Approximate values: calculated results with some random noise added.

If approximate PBE0 is used for a defect pair of an In-on-Ga substitution and a Mg-on-Ga substitution in beta-Ga$_2$O$_3$ (C2/m), the resulting complex binding energy for In$_\text{Ga}^{0}$ + Mg$_\text{Ga}^{-}$ -> (In$_\text{Ga}$–Mg$_\text{Ga}$)$^{-}$ (positive means attraction) is about 0.50 eV.
According to approximate DFT (r2SCAN), the complex binding energy for B$_\text{Si}^{-}$ + V$_\text{C}^{2+}$ -> (B$_\text{Si}$–V$_\text{C}$)$^{+}$ (positive means attraction) for a defect pair of a B-on-Si substitution and a C vacancy in 3C-SiC equals about 2.30 eV.
Entry for a defect pair of a Sc-on-Al substitution and a N vacancy in wurtzite AlN (P6$_3$mc): approximate PBE0 complex binding energy for Sc$_\text{Al}^{0}$ + V$_\text{N}^{3+}$ -> (Sc$_\text{Al}$–V$_\text{N}$)$^{3+}$ (positive means attraction) = about 0.3 eV.
Question: For a defect pair of a N-on-O substitution and a Nb-on-Zr substitution in m-ZrO$_2$ (remark: N_O–Nb_Zr(+6) may not be converged), what is the complex binding energy for Fermi level at the host's own trapped hole's level (positive means attraction) in approximate hybrid DFT (HSE06)? Answer: -0.80 eV.
Result for Al on Ge's site next to N on Ge's site in diamond-cubic Ge (Fd-3m), approximate hybrid DFT (HSE06) level, complex binding energy for Fermi energy at the valence band edge (positive means attraction): about 1.4 eV.
Approximate hybrid DFT (HSE06) puts the complex binding energy for Fermi energy at mid-gap (positive means attraction) for a defect pair of a Ga-on-Mg substitution and a Sc-on-Mg substitution in magnesium oxide (MgO) (Fm$\bar{3}$m) at about -0.17 eV.
